Machine-learning estimates for real and hypothetical materials (not first-principles results):

Crystal & Symmetry & Theory & Result \\
\hline
Ca2CuGa3Al4 & P-4m2, tetragonal & ML-r2SCAN & width of hyperbolic range 0.212 eV \\
MnCoP2 & Pmc2_1, orthorhombic & ML-r²SCAN+rVV10 & lead of parallel spins over the best other order -18 meV per magnetic atom \\